Approximate values from a learned model for possibly hypothetical materials:

ML-r²SCAN run on YAuThS4 (P3), neutral Vac_S finished: vacancy-induced change in total magnetic moment = -0.001 μB
ML-r²SCAN run on Y3Cd2VS8 (R-3m), temperature: 300 K finished: heat-capacity-weighted phonon–phonon linewidth in per cent of frequency = 1.95
ML-r2SCAN with HSE06 band edges run on ZrF4 (P2_1/c), Nb_Zr, under the most favorable growth conditions for the defect (remark: further charges may be stable) finished: formation energy at the VBM for charge state -1 = 8.43 eV
ML-r²SCAN run on RbAlO2 (Pbca) finished: lower limit of lattice thermal conductivity = 1.07 W/m·K
ML-r2SCAN+rVV10 shifted to the HSE06 gap run on Cd4MnSe5 (I-4) finished: refractive index for 589 nm light polarised normal to the c axis = 2.69
ML-r2SCAN+rVV10 run on In(NH3)(NH2)Cl2 (P2_1/c) finished: stiffness coefficient c66 = 11.4 GPa
ML-r²SCAN run on In6Ga5Te15Au18 (R3m) finished: interband part of Im ε(ω) at a photon energy of 3 eV = 14.2
ML-r²SCAN run on BaHfMg6Co2Ru2 (P4/mmm) finished: resistivity × MFP, worst axis = 65 ×10⁻¹⁶ Ω m²